Q: What does an ML model of the study of adsorption in HSE06+D4 (starting from r2SCAN's structures) give for Ir4Ge5(112) [P-4c2]?
A: The HSE06-D4 Ead of F is -0.75 eV.

Q: What does ML-r2SCAN+rVV10 with HSE06 band edges give for In (101) on a KCl (001) substrate?
A: The electron Schottky barrier is 2.68 eV.

Task: estimate the ML-r2SCAN meta-GGA result for Y2V2CoSi2Ru3 [I4/mmm].
Answer: shear modulus G 80 GPa

Task: estimate the ML model of a dielectric-dependent hybrid with spin–orbit coupling result for β-In2O3/β-Al1.5Ga0.5O3 on β-Ga2O3(010) (remark: this method failed a lab check).
Answer: conduction band lineup (second layer measured from the first layer) 2.84 eV